Estimated by a model fitted to DFT

* polar orthorhombic HfO2 in Pca21, arsenic in place of one hafnium atom paired with a sodium atom at an interstitial site: surrogate HSE06 binding energy with pair and constituents neutral 3.25 eV
* AlN in P63mc, diffusing Sc interstitials carrying total charge +3, wurtzite: ML-HSE06 kinetic barrier to long-range diffusion 1.68 eV